These calculated values have been blurred a little, so none is exact.

Applied to the aluminum-phosphorus pair (Al(Si)–P(Si)) in HfSiO4 (No. 141) (remark: Al_Si–P_Si(-2) has rearranged away from the named sites), approximate HSE06 gives the metastable (1-/2-) CTL above the VBM as 5.17 eV.
Q: What is the approximate r2SCAN migration energy in the (0 0 1) plane for Si migration by the vacancy mechanism in ZnO (P63mc, wurtzite, on Zn's site, paired with a vacancy of Zn, charge 0)? A: about 2.3 eV.
Approximate r2SCAN | ruthenium hopping between interstitial positions in tetragonal TiSrO3 (No. 140, q = +1, unpaired electrons: 1) (remark: The search reached its limit of time before it had tried every likely hop, so a lower path is likelier than usual; The lowest form's or the saddle's largest moves, in the smaller cell and then in HSE06, add up to over 0.8 Å, so HSE06's value is less sure) | migration barrier in all three dimensions | 1.76 eV
Note on Al on Si's site next to Si on C's site in 4H-SiC (P63mc): complex binding energy (energy released on pairing) for neutral defects with approximate HSE06 is 1.1 eV.
As for tetragonal AlInAs2 (001) [zincblende (100)] covered by tetragonal SnO (001), the work of separation with approximate r2SCAN+rVV10 comes out at 0.09 J/m2.
In the approximate HSE06 description of F on O's site next to a vacancy of O in theta-Al2O3 (C2/m), the (0/1-) CTL below the CBM is about 0.40 eV.
Using approximate HSE06, we find that the (0/1-) CTL above the VBM for Sc on Hf's site next to Si on Hf's site in HfZrO4 (Pc, an ordered alloy) is 1.55 eV.
What does approximate r2SCAN give for the (0 1 0) in-plane migration barrier (upper bound) of In migration by the interstitial mechanism in HfZrO4 (Pc, ordered ferroelectric, charge +1)? 1.61 eV.
In approximate r2SCAN+rVV10 with HSE06 band edges, the VBM of the bottom layer relative to the top layer associated with a bilayer with TeO2 on top of BiOI (remark: this method failed a lab check: barrier for holes) is -0.16 eV.
The approximate r2SCAN segregation free energy at grain boundaries (ΔF_seg) for Zr in hcp Co at 400 K is about -0.69 eV.
For the segregation energy per point defect for a Σ = 7 (123) CSL boundary in copper with both its loose-site atom and its tight-site atom missing, the approximate r2SCAN value is about -1.38 eV.
As for Ga in place of Ge or Si at the interface of Ge on Si(001) (1.69×10¹⁴ per cm²), the solute segregation energy ΔE_seg referenced to a bulk-like site in Ge with approximate r2SCAN comes out at about 0.15 eV.
With approximate HSE06 + SOC (Ansatz), the electron Schottky barrier shift Δφ_Bn for a-Y0.33Si0.67/Si interface model 4 with As_Si in plane 3 (site 3, 4 Si in the first shell) is -0.7 eV.
Turning to P42/nmc HfO2(101) on R-3m TlBiS2(0001), the approximate r2SCAN+rVV10 with HSE06 band edges VBM of the film relative to the substrate amounts to about -4.15 eV.
Applied to argon hopping between interstitial positions in monoclinic ZrO2 (No. 14, q = 0), approximate r2SCAN gives the upper limit on E_mig for 3D diffusion as about 2.65 eV.
